Surrogate-model predictions

{"formula": "Im-3m Ta(110) on Fd-3m YNi2(100)", "xc": "ML-r²SCAN+rVV10", "work of separation [J/m²]": 3.8}